Estimates, from a fitted model

Table. ML-estimated fundamental band gap [eV].
Cd0.67Hg0.33O, 2.11
Hg1.3Cu0.7TeO5, 2.50
InP0.95Sb0.05, 1.23
Cd3AgPSe6, 1.73
BaSiAg2S4, 2.40
YFePO4Cl, 3.07
Li2NiSi3Se1.6S6.4, 2.21
Yb2Co2Fe3O10, 1.95
Ge2H3C2Cl5, 4.82
Cs2Sn3(BiS5)2, 1.83
RbHgBiSe3, 1.36
K5Ta3O3F14, 5.77
Li0.95Zn0.05Ge1.9Ga0.1N3, 3.76
Ba2ZnSbP, 0.91
KCs2InCl6, 4.83
Ca2Nb3CrO11, 2.68